Properties predicted by machine learning

When the CoSi<sub>2</sub> (111)–1L WSe<sub>2</sub> interface is calculated with ML-r2SCAN+rVV10 with HSE06 band edges (remark: this method failed a lab check), the electron barrier is 1.49 eV.